the ruthenium diboride-type RuB2(110)/Rh(001) interface was studied in ML-r2SCAN+rVV10 (remark: this method failed a lab check), where its work of separation equals 5.0 J/m².